Throughout this document, values are a machine-learned model's estimates of what the named functional would produce, not calculations or measurements. Some random noise has been added.

As for Nb_Ge-Niᵢ in α-germanium, the association energy (> 0 is attractive) for neutral pair from neutral constituents with ML-estimated HSE06 comes out at 2.07 eV.
Here the relaxed film-substrate work of separation for Ru(0001) on molybdite-structured MoO₃(100) with 8.7e14 N atoms per square centimetre where the two meet (remark: not checked against measurements) is given by ML-estimated r2SCAN as about 0.04 J m-2.
For the Sb(0001)/Nb-terminated aluminium diboride-structured NbB₂(0001) interface after the addition of a sheet density of 2.8e14 O atoms per cm² (remark: this method has passed no lab check, and failed one on pairs that react), ML-estimated r2SCAN+rVV10 gives the relaxed adhesion energy (work per area to split the interface, minimized over which surface keeps the impurity) as 1.4 J m-2.
For the interfacial segregation energy (energy at the preferred interface site, taking the semiconductor interior as zero) for one Cl atom in an interstitial position at the ScNiSi/Si(100) interface (remark: an idealized interface), the ML-estimated r2SCAN value is about -4.2 eV.
Here the pairing energy (> 0 is attractive) for neutral defects for P at the Si position neighboring a vanadium interstitial defect in zinc-blende SiGe (compositionally ordered alloy) is given by ML-estimated HSE06 as 0.48 eV.
Based on ML-estimated HSE06, the binding energy for neutral pair from neutral constituents (positive = bound) for the (Ni(i) + Pd(Mo)) complex in 2H-molybdenum disulfide is estimated at 1.6 eV.
Density functional theory with ML-estimated r2SCAN puts the segregation energy for Ga substituting for Si at the interface between Co and Si(100) (remark: an idealized interface) at -1.5 eV.
Property: incremental binding energy (separate cluster and interstitial minus the combined complex, all neutral); system: the defect in diamond cubic elemental silicon (Fd-3m, #227) made by adding a single Nb interstitial to the dopant-decorated vacancy Te4V; ML-estimated HSE06 value: 0.4 eV.
The short answer is that the ML-estimated r2SCAN work of separation after relaxation for an interface holding Cl at a dose of 1.3e15 cm^-2 between Cu(111) and Zr-terminated aluminium diboride-structured ZrB₂(0001) (remark: not checked against measurements) is about 0.4 J m-2.
For reference, the ML-estimated r2SCAN interfacial work of separation (both surfaces relaxed, impurity retained by the one that binds it more strongly) for Zr(0001)/Ti-terminated aluminium diboride-structured TiB₂(0001) with 1.4e15 P atoms per square centimetre between film and substrate (remark: not checked against measurements) is 3.7 J m-2.
Entry for a Fe_Ge-F_Ge pair in diamond-cubic Ge (Fd-3m, #227): ML-estimated HSE06 pair binding energy (positive = bound) for neutral defects = 1.4 eV.
The entry for the Fe-Ta pair (Fe$_{i}$–Ta$_{i}$) in rhombohedral lanthanum aluminium oxide records the ML-estimated HSE06 binding energy of the complex (neutral pair from neutral constituents, energy released on pairing) as 1.17 eV.
In the case of a complex of Ga at a substitutional site and S at an interstitial site in α-germanium, the pairing energy (positive = bound) for neutral defects from ML-estimated HSE06 is 0.7 eV.
